Surrogate-model predictions

{"compound": "pentatitanium trisilicide (101̄0) [P6₃/mcm] on a rhenium(0001) [P6₃/mmc] substrate", "method": "ML-estimated r²SCAN+rVV10", "ideal work of separation [J/m^2]": 5.2}